Machine-learning estimates, not calculations

- bixbyite In2O3, substitutional Ca impurity at the In site neighboring a native O interstitial: surrogate HSE06 hybrid DFT (remark: shallow levels aren't counted) transition level above valence band (+1/0) 1.24 eV
- Sc2O3 (Ia-3), Br_{i} migration, bixbyite, 3+ charge state: surrogate HSE06 hybrid DFT migration barrier 2.08 eV
- wurtzite ZnO, substitutional Ca impurity at the Zn site neighboring a Zn vacancy defect: ML-estimated HSE06 hybrid DFT (remark: shallow levels aren't counted) transition level above valence band (0/-1) 0.8 eV
- w-AlN, substitutional Fe impurity at the Al site neighboring a substitutional Nb impurity at the Al site: estimated HSE06 hybrid DFT (remark: shallow levels aren't counted) transition level above valence band (+2/+1) 2.12 eV
- α-Al2O3 (R-3c), Be on Al's site next to C on Al's site: surrogate HSE06 hybrid DFT (remark: shallow levels aren't counted) transition level above valence band (+1/0) 1.28 eV
- MgO (Fm-3m), Ag_{i} migration, rock-salt, neutral charge state: ML-r2SCAN meta-GGA migration barrier 0.64 eV
- ZB GaAs, substitutional Al impurity at the Ga site neighboring a substitutional Si impurity at the Ga site: estimated HSE06 hybrid DFT binding energy (positive if they attract) (Al_Ga(0) + Si_Ga(+1) → Al_Ga–Si_Ga(+1)) -0.02 eV
- ordered Hf0.5Zr0.5O2 (Pc), substitutional C impurity at the O site neighboring a substitutional Na impurity at the Hf site, atomically ordered alloy: ML-HSE06 hybrid DFT (remark: shallow levels aren't counted) transition level above valence band (-3/-5) 4.02 eV
- Y3Al5O12 (Ia-3d), Ge_{i} migration, garnet, 4+ charge state: ML-estimated r2SCAN meta-GGA migration barrier 1.4 eV
- diamond cubic Si (Fd-3m), Nb at a substitutional site neighboring a Fe interstitial defect: estimated HSE06 hybrid DFT binding energy (positive if they attract) (Fermi level at the valence band's top) -0.09 eV
- wurtzite GaN (P63mc), substitutional Ge impurity at the Ga site neighboring a substitutional Hf impurity at the Ga site: ML-estimated HSE06 hybrid DFT binding energy (positive if they attract) (Ge_Ga(+1) + Hf_Ga(+1) → Ge_Ga–Hf_Ga(+2)) -0.44 eV
- zinc-blende SiGe (F-43m), Cu on Si's site next to S on Ge's site, an ordered alloy: ML-predicted HSE06 hybrid DFT binding energy (positive if they attract) (Cu_Si(-2) + S_Ge(+1) → Cu_Si–S_Ge(-1)) 2.35 eV